LaMg4Zn2 in Pnnm
functional: ML-GGA-PBEsol
phonon-limited resistivity at 300 K: 36.3 μΩ cm